Estimates from a network trained on simulations for materials that may not exist (not simulated directly)

PtBS2 (P3m1) by ML-DFT-r2SCAN → lowest plasmon energy 15.4 eV
SeCu8Sb4 (I4/m) by ML-DFT-r2SCAN → lowest plasmon energy 15.5 eV
Ca3Mg4In4 (Immm) by ML-DFT-r2SCAN → lowest plasmon energy 11.1 eV
In2Ga12Ge9B (Amm2) by ML-DFT-r2SCAN → lowest plasmon energy 15.0 eV
SrLu2Al6 (P6/mmm) by ML-DFT-r2SCAN → lowest plasmon energy 14.0 eV
Mn2Be4IrPt2 (P6222) by ML-DFT-r2SCAN → lowest plasmon energy 19.8 eV
Pd4SbAs (Cmc2_1) by ML-DFT-r2SCAN → lowest plasmon energy 15.5 eV
LaYbW2C3 (I4/mmm) by ML-DFT-r2SCAN → lowest plasmon energy 16.5 eV
V3Fe3Sn4 (C2/m) by ML-DFT-r2SCAN → lowest plasmon energy 16.7 eV
BaYSi4 (Pbam) by ML-DFT-r2SCAN → lowest plasmon energy 13.4 eV
TbZr4TlSbTe6 (P4/nmm) by ML-r2SCAN+rVV10 → lowest plasmon energy 16.6 eV
Mg4Pt2PdSi (P4/mmm) by ML-DFT-r2SCAN → lowest plasmon energy 15.3 eV